Estimated by a model fitted to DFT

At the surrogate r2SCAN+rVV10 level, Im-3m W(111) on R-3m Sr2NI(0001) (remark: this method failed a lab check: work of separation) shows a W_sep of 0.6 J m⁻².
According to surrogate r2SCAN+rVV10, AgMg(110) on MoO2(010) (tugarinovite structure) (remark: this method has passed no lab check, and failed one on pairs that react) has a W_sep of 1.87 J m⁻².
According to surrogate r2SCAN+rVV10, orthorhombic BaCO3 (001) on trigonal MgCl2 (0001) has a W_sep of 0.23 J m⁻².
At the surrogate r2SCAN+rVV10 level, La(001) on NbN(001) (rock salt structure) (remark: this method has passed no lab check, and failed one on pairs that react) shows a W_sep of 1.98 J m⁻².
At the surrogate r2SCAN+rVV10 level, cubic NdS (100) on cubic BeSe (100) (remark: this method failed a lab check: work of separation) shows a W_sep of 1 J m⁻².
According to surrogate r2SCAN+rVV10, monoclinic Nb2O5 (001) on tetragonal SnO2 (100) has a W_sep of 1.03 J m⁻².
According to surrogate r2SCAN+rVV10, monoclinic Pd5B2 (100) on hexagonal Cd (0001) has a W_sep of 2.55 J m⁻².
According to surrogate r2SCAN+rVV10, Pm-3m SrTl(110) on P4/nmm SrTiN2(001) (remark: this method failed a lab check: work of separation) has a W_sep of 0.7 J m⁻².
According to surrogate r2SCAN+rVV10, cubic GaN (110) on orthorhombic SrSnO3 (001) has a W_sep of 2.48 J m⁻².
According to surrogate r2SCAN+rVV10, tetragonal Ta5Si3 (101) on hexagonal Ti (10-10) has a W_sep of 4.63 J m⁻².
At the surrogate r2SCAN+rVV10 level, hexagonal Sm (0001) on cubic HoRh (111) shows a W_sep of 3.16 J m⁻².
At the surrogate r2SCAN+rVV10 level, Fddd Sc2S3(001) on Cmcm DyCl3(001) shows a W_sep of 0.32 J m⁻².
According to surrogate r2SCAN+rVV10, cubic TbZn (100) on tetragonal Co2B (110) has a W_sep of 4.19 J m⁻².
At the surrogate r2SCAN+rVV10 level, hexagonal Mg (0001) on tetragonal W2B (001) shows a W_sep of 3.04 J m⁻².
According to surrogate r2SCAN+rVV10, rhombohedral Sb2Te3 (0001) on trigonal CaMg2As2 (0001) has a W_sep of 0.51 J m⁻².
At the surrogate r2SCAN+rVV10 level, orthorhombic Cu3Ge (001) on rhombohedral CuInO2 (11-20) (remark: this method failed a lab check: work of separation) shows a W_sep of 1.36 J m⁻².
According to surrogate r2SCAN+rVV10, orthorhombic AgCuS (010) on monoclinic InTaO4 (010) has a W_sep of 0.72 J m⁻².
At the surrogate r2SCAN+rVV10 level, 4H SiC (10-10) on tetragonal MnF2 (101) shows a W_sep of 1.98 J m⁻².
At the surrogate r2SCAN+rVV10 level, cubic YAg (100) on cubic InP (100) (remark: this method failed a lab check: work of separation) shows a W_sep of 3.16 J m⁻².
At the surrogate r2SCAN+rVV10 level, Pm-3m FeCo(110) on P-43m Cu3TaTe4(100) (remark: this method failed a lab check: work of separation) shows a W_sep of 1.69 J m⁻².
At the surrogate r2SCAN+rVV10 level, orthorhombic ZrSi (001) on cubic NaCl (100) (remark: this method failed a lab check: work of separation) shows a W_sep of 0.46 J m⁻².
At the surrogate r2SCAN+rVV10 level, hexagonal Ru (10-10) on rhombohedral LiCoO2 (10-14) (remark: this method failed a lab check: work of separation) shows a W_sep of 2.71 J m⁻².
According to surrogate r2SCAN+rVV10, tetragonal Sn (100) on cubic BaF2 (110) (remark: this method failed a lab check: work of separation) has a W_sep of 0.31 J m⁻².
According to surrogate r2SCAN+rVV10, cubic Nb (110) on cubic LiZnN (110) (remark: this method failed a lab check: work of separation) has a W_sep of 3.06 J m⁻².